Surrogate-model predictions

| Formula | Theory | Remark | Work of separation [J m-2] |
|---|---|---|---|
| film of P6_3/mmc V2AlC (0001) on F-43m CdSe (111)A | ML-estimated r2SCAN+rVV10 | this method failed a lab check: work of separation | 2.53 |
| P63/mmc Cd(0001) on Ima2 Ba2In2O5(100) | ML-estimated r2SCAN+rVV10 | this method failed a lab check: work of separation | 1.78 |
| film of Pnma IrGe (011) on P6_3/mmc ZrNi3 (10-10) | ML-estimated r2SCAN+rVV10 | - | 3.53 |
| B-terminated aluminium diboride-structured MgB2 (0001) covered by Ga (010) | ML-estimated r2SCAN+rVV10 | this method has passed no lab check, and failed one on pairs that react | 3.16 |
| film of Pm-3m TbZn (110) on Fm-3m Pb (100) | ML-estimated r2SCAN+rVV10 | - | 1.6 |
| film of Fm-3m RbI (100) on I-43d Th3P4 (110) | ML-estimated r2SCAN+rVV10 | - | 0.34 |
| Mg(0001) on HfGeO4(112) (scheelite structure) | ML-estimated r2SCAN+rVV10 | this method failed a lab check: a work of adhesion's change between two substrates | 2.08 |
| film of P6/mmm AlB2 (10-11) on P2/c ScNbO4 (110) | ML-estimated r2SCAN+rVV10 | this method failed a lab check: work of separation | 1.35 |
| film of Pnma SrZnO2 (001) on R-3m CuAlO2 (11-20) | ML-estimated r2SCAN+rVV10 | - | 1.5 |
| film of Pm-3m HoHg (100) on Pm-3m YZn (100) | ML-estimated r2SCAN+rVV10 | - | 3.05 |
| P63/mmc Tb(10-10) on Pnma IrGe(001) | ML-estimated r2SCAN+rVV10 | - | 4.03 |
| Im-3m Na(110) on Fm-3m K2O(110) | ML-estimated r2SCAN+rVV10 | this method failed a lab check: work of separation | 0.5 |
| rock salt-structured NaF (110) covered by Zr (0001) | ML-estimated r2SCAN+rVV10 | this method failed a lab check: a work of adhesion's change between two substrates | 1.01 |
| film of P6_3mc BeO (11-20) on R-3m RbNdS2 (10-14) | ML-estimated r2SCAN+rVV10 | - | 0.53 |
| film of Fm-3m Cu (111) on Pbcn Mo2C (111) | ML-estimated r2SCAN+rVV10 | - | 3.45 |
| film of Pm-3m MgAu (111) on Pm-3m AuZn (100) | ML-estimated r2SCAN+rVV10 | - | 2.18 |
| film of Pm-3m TiRu (100) on Pnnm PtO2 (100) | ML-estimated r2SCAN+rVV10 | this method failed a lab check: work of separation | 6.25 |
| HfO2 (110) (polar orthorhombic hafnia type) covered by Zn (0001) | ML-estimated r2SCAN+rVV10 | this method failed a lab check: a work of adhesion's change between two substrates | 1.04 |
| film of P4_2/n Hf3Ge (110) on P6_3/mmc Mo2GaC (0001) | ML-estimated r2SCAN+rVV10 | - | 5.25 |
| Pm-3m ScAl3(100) on Fm-3m NaF(100) | ML-estimated r2SCAN+rVV10 | this method failed a lab check: work of separation | 0.41 |
| film of Fm-3m Ac (110) on I4/mmm WSi2 (110) | ML-estimated r2SCAN+rVV10 | - | 2.47 |
| film of Pnma CaSnO3 (010) on Fd-3m ZnAl2O4 (110) | ML-estimated r2SCAN+rVV10 | - | 1.58 |
| film of Pm-3m RuAl (100) on P4/nmm SrHBr (001) | ML-estimated r2SCAN+rVV10 | this method failed a lab check: work of separation | 0.92 |
| film of Pbcn FeAl3Si2 (100) on P4/nmm NaMgAs (001) | ML-estimated r2SCAN+rVV10 | this method failed a lab check: work of separation | 0.71 |
| film of P-3m1 TiS2 (0001) on P6_3mc ZnO (11-20) | ML-estimated r2SCAN+rVV10 | - | 0.45 |
| film of Fd-3m HfMo2 (100) on Pnma IrSi (011) | ML-estimated r2SCAN+rVV10 | - | 4.56 |
| film of Cmc2_1 WP2 (010) on R-3m B (01-12) | ML-estimated r2SCAN+rVV10 | this method failed a lab check: work of separation | 3.49 |
| film of Pm-3m YZn (110) on P4/mmm CoPt (101) | ML-estimated r2SCAN+rVV10 | - | 3.7 |
| film of Pbam Ti9Se2 (010) on I4/mmm SrGa4 (103) | ML-estimated r2SCAN+rVV10 | - | 1.55 |
| P4/mmm TaRu(110) on F-43m YPtSb(100) | ML-estimated r2SCAN+rVV10 | this method failed a lab check: work of separation | 2.58 |
| Fm-3m CaSe(100) on I-43m Li3NbO4(100) | ML-estimated r2SCAN+rVV10 | - | 0.54 |
| film of R3m KBrO3 (11-20) on Fm-3m SrF2 (111) | ML-estimated r2SCAN+rVV10 | - | 0.4 |